crystal & symmetry & theory & Debye temperature from the first moment of the phonon density of states [K] \\
\hline
CsAcCdTe3 & Cmcm & ML-r²SCAN+rVV10 & 157 \\